Estimates for ideal, clean interfaces

| formula | functional | interface separation energy [J m-2] |
|---|---|---|
| cubic PbSe(100)/orthorhombic ThS2(100) interface | ML-r²SCAN+rVV10 | 0.34 |